Values estimated by a neural network for real and hypothetical materials.

We ran ML-r²SCAN+rVV10 on tetragonal dihafnium silicide (211) on a cubic boron phosphide (110) substrate and found that its interface dipole is -1.1 eV.